ML estimates.

Compound; Symmetry; System; Theory; Formation energy [eV]
Eu3TiO6 (europium titanium oxide); Cmc2_1; neutral titanium vacancy (VTi), Ti-rich; ML-r2SCAN meta-GGA; 8.29
Ag4Al3AuSn4; P-43m; neutral Ag vacancy, Ag-rich; ML-r2SCAN meta-GGA; 0.45
GaBi; Pnma; neutral Ga vacancy, Ga-rich; ML-r2SCAN meta-GGA; 0.30
MgFeGe4 (magnesium iron germanide); I4/mcm; neutral magnesium vacancy (VMg), Mg-rich; ML-r2SCAN meta-GGA; 1.02
Sc3IrC4 (scandium iridium carbide); Immm; neutral carbon vacancy (VC), C-rich; ML-r2SCAN meta-GGA; 1.42
Ta-Hf compound TaHf2; Immm; neutral hafnium vacancy (VHf), Hf-rich; ML-r2SCAN meta-GGA; 2.85
Rh3Al2S2 (rhodium aluminum sulfide); R-3m; neutral sulfur vacancy (VS), S-rich; ML-r2SCAN meta-GGA; 2.62
Se3Nb5O16; P-42_1m; neutral oxygen vacancy (VO), O-rich; ML-r2SCAN meta-GGA; 2.26
Sr4Ta2O9 (strontium tantalum oxide); P-3c1; neutral oxygen vacancy (VO), O-rich; ML-HSE06 hybrid DFT; 6.20
KLiCdSn2Te5; P2_1/m; neutral cadmium vacancy (VCd), Cd-rich; ML-r²SCAN+rVV10; 1.67
Y-Mn-Co compound Y2MnCo; R3m; neutral cobalt vacancy (VCo), Co-rich; ML-r2SCAN meta-GGA; 0.86
Cr9C7N2; Amm2; neutral chromium vacancy (VCr), Cr-rich; ML-r2SCAN meta-GGA; 3.52
Fe21Ge2B6; Fm-3m; neutral germanium vacancy (VGe), Ge-rich; ML-r2SCAN meta-GGA; 1.88
Sr4MnHfO8 (strontium manganese hafnium oxide); Cmmm; neutral manganese vacancy (VMn), Mn-rich; ML-r²SCAN+U; 10.67
Bi2Cu2O2SeS; P4mm; neutral copper vacancy (VCu), Cu-rich; ML-r2SCAN meta-GGA; -0.01
Ca2ZrTiO6 (calcium zirconium titanium oxide); I4mm; neutral calcium vacancy (VCa), Ca-rich; ML-r2SCAN meta-GGA; 9.07
Pb3HfO5 (lead hafnium oxide); P2_1; neutral oxygen vacancy (VO), O-rich; ML-r²SCAN+rVV10; 4.03
Pb2TeRu; R-3m; neutral ruthenium vacancy (VRu), Ru-rich; ML-r2SCAN meta-GGA; -0.16
Mg6In4W4O17 (magnesium indium tungsten oxide); Fd-3m; neutral tungsten vacancy (VW), W-rich; ML-r2SCAN meta-GGA; 1.48
Ca6Ga2As2Se5; R3m; neutral Se vacancy, Se-rich; ML-r²SCAN+rVV10; 5.08
Ga2Se5 (gallium selenide); Pnnm; neutral gallium vacancy (VGa), Ga-rich; ML-r2SCAN meta-GGA; 3.14
InS3 (indium sulfide); P1; neutral indium vacancy (VIn), In-rich; ML-r2SCAN meta-GGA; 2.55
Ni15CuGe4; P21/m; neutral Cu vacancy, Cu-rich; ML-r2SCAN meta-GGA; 1.04
Sc2GeN; P6_3/mmc; neutral nitrogen vacancy (VN), N-rich; ML-r2SCAN meta-GGA; 5.16